Q: What does ML-HSE06 give for Gd on the Sr site (Gd_{Sr}) in BiSr3N (Pm-3m) (remark: further charges may be stable; 4f levels left out)?
A: The (0/+) thermodynamic transition level below the conduction band edge is 0.00 eV.